Estimated by a model fitted to DFT

According to estimated HSE06, Sn on Si's site next to interstitial Ni in 3C-SiC (F-43m) has a binding energy (Sn_Si⁰ + Ni_i²⁺ -> (Sn_Si-Ni_i)²⁺, isolated defects minus complex) of -0.01 eV. At the estimated HSE06 level, a defect pair of a hafnium atom occupying a silicon lattice site and a cadmium atom occupying a silicon lattice site (Hf_Si–Cd_Si) in low quartz (silicon(IV) oxide) shows a binding energy (Cd_Si⁰ + Hf_Si⁰ -> (Cd_Si-Hf_Si)⁰, isolated defects minus complex) of 0.97 eV. According to ML-estimated HSE06, Nb on Zr's site next to interstitial Fe in monoclinic ZrO2 (P21/c) has a binding energy (Nb_Zr⁺ + Fe_i⁰ -> (Nb_Zr-Fe_i)⁺, isolated defects minus complex) of 0.28 eV. According to ML-predicted HSE06, a defect pair of interstitial chromium and a zirconium atom occupying a hafnium lattice site (Cr_i–Zr_Hf) in monoclinic hafnium(IV) oxide (#14) has a binding energy (Zr_Hf⁰ + Cr_i²⁺ -> (Zr_Hf-Cr_i)²⁺, isolated defects minus complex) of 0.06 eV. At the ML-predicted HSE06 level, a defect pair of an iodine atom occupying a tellurium lattice site and a bromine atom occupying a tellurium lattice site (I_Te–Br_Te) in zinc-blende cadmium(II) telluride (#216) shows a binding energy (Br_Te⁺ + I_Te⁺ -> (Br_Te-I_Te)²⁺, isolated defects minus complex) of -0.18 eV. According to ML-predicted HSE06, Ba on Ga's site next to Mg on Ga's site in β-Ga2O3 (C2/m) has a binding energy (neutral defects, isolated defects minus complex) of 0.96 eV. At the surrogate HSE06 level, a defect pair of a magnesium atom occupying an aluminum lattice site and a magnesium atom occupying an aluminum lattice site (Mg_Al–Mg_Al) in theta-aluminum(III) oxide shows a binding energy (Mg_Al⁻ + Mg_Al⁰ -> (Mg_Al-Mg_Al)⁻, isolated defects minus complex) of 0.25 eV. According to ML-HSE06, As on O's site next to Cd on Si's site in Si2N2O (Cmc21) has a binding energy (As_O²⁺ + Cd_Si⁺ -> (As_O-Cd_Si)³⁺, isolated defects minus complex) of 4.68 eV.